Surrogate-model predictions

ML-r2SCAN+rVV10 predicts that PdGa (100) on a P2O5 (100) substrate (remark: this method failed a lab check: work of separation) has a work of separation of 0.27 J/m².
ML-r2SCAN+rVV10 gives YP (100) on a MgGeAs2 (001) substrate (remark: this method failed a lab check: work of separation) a work of separation of 1.34 J/m².